{"formula": "Ni1 Sr2 Zn4", "sg": "#139", "xc": "ML-r2SCAN", "reflectivity at the dip [%]": 45.3}
{"formula": "Fe1 Ta14 W1", "sg": "#147", "xc": "ML-r2SCAN", "absorptive part ε2 of the complex permittivity for 633 nm light": 17.5}
{"formula": "Ca4La4GaNi2B16", "sg": "R-3m", "xc": "ML-r2SCAN", "absorptive part ε2 of the complex permittivity for 633 nm light": 14.5}
{"formula": "Pt3Sn(111) on BaO-terminated BaZrO3(001) (cubic perovskite structure)", "xc": "ML-r²SCAN+rVV10", "remark": "this method failed a lab check", "contact angle [deg]": 116}
{"formula": "P42/mnm MgSb2O6(001) on Fm-3m GeTe(110)", "xc": "ML-r²SCAN+rVV10 with HSE06 band edges", "conduction band discontinuity ΔEc (positive if higher in MgSb2O6) [eV]": -0.22}
{"formula": "Ni2 O6 Rh1 W1", "sg": "#1", "xc": "ML-r²SCAN+U", "glass limit of κ_lat [W/m·K]": 1.47}
{"formula": "O2 Pt1 Rh1", "sg": "#166", "xc": "ML-r2SCAN", "small-sphere absorption in water over the 400–700 nm range [μm²/μm³]": 15.6}
{"formula": "BaCa4MgCu4Au5", "sg": "P63/mmc", "xc": "ML-r2SCAN", "width of the hyperbolic region [eV]": 0.000}
{"formula": "Ca2 S1 Se1", "sg": "#129", "xc": "ML-r2SCAN", "energy offset between the first and second valence bands [eV]": 0.000}
{"formula": "Al3 Mo2 Ta4 Y18", "sg": "#63", "xc": "ML-r2SCAN", "minimum unscreened plasma energy over polarizations [eV]": 1.38}
{"formula": "As32Ge37Se31 glass", "xc": "ML-r²SCAN+rVV10", "remark": "a learned potential made the glass", "mean bond distance [angstrom]": 2.464}
{"formula": "P4 Sr5", "sg": "#64", "xc": "ML-r²SCAN+rVV10", "glass limit of κ_lat [W/m·K]": 0.617}
{"formula": "Ba1 P10", "sg": "#36", "case": "P-site S", "xc": "ML-DD-RSH-CAM", "remark": "further charges may be stable", "donor level (+/0) below Ec [eV]": 0.69}
{"formula": "Mg1 N2 Zr1", "sg": "#141", "case": "Mg-site Li, defect formation energy minimized over growth conditions", "xc": "ML-r²SCAN with HSE06 band edges", "remark": "further charges may be stable", "energy of formation for net charge 0 with the electron chemical potential at the VBM [eV]": 1.97}
{"formula": "N4 V1 Y3", "sg": "#65", "xc": "ML-r2SCAN", "reflectivity at the dip [%]": 22.9}
{"formula": "H12 Hf4 N6 O4 Se2", "sg": "#2", "xc": "ML-r²SCAN+rVV10 shifted to the HSE06 gap", "absorption coefficient at 589 nm from direct transitions [per μm]": 0.0}
{"formula": "B8 Nb3 Rh4 V5", "sg": "#6", "xc": "ML-r2SCAN", "spin-orbit-corrected formation energy per atom [eV/atom]": -0.71}
{"formula": "Zn2PdAl12", "sg": "P4/nbm", "xc": "ML-r2SCAN", "interband part of Im ε(ω) at a photon energy of 0.75 eV": 124}
{"formula": "GdC4ONH7Br", "sg": "C2/m", "xc": "ML-r²SCAN+rVV10 shifted to the HSE06 gap", "n(0)": 1.72}
{"formula": "C20H15ClN2O", "sg": "#2", "xc": "ML-r²SCAN+rVV10 shifted to the HSE06 gap", "νd": 12.5}
{"formula": "Ca1 In2 S6 Sn1", "sg": "#148", "xc": "ML-r2SCAN", "estimated V(dE_g/dV) [eV]": -1.97}
{"formula": "Cu1 Ga3 Pt1", "sg": "#107", "xc": "ML-r2SCAN", "small-sphere absorption in water over the 700–1350 nm range [μm²/μm³]": 3.61}
{"formula": "Ba1 Bi1 Lu7 Pd3 S2", "sg": "#12", "xc": "ML-r2SCAN", "sound velocity vT (shear mode) [km s⁻¹]": 1.81}
{"formula": "amorphous Hf56Nb22Co18Ta4 oxide", "xc": "ML-r²SCAN with HSE06's shift", "remark": "a learned potential made the glass; this method failed a lab check", "index of refraction (n) for 633 nm light": 2.124}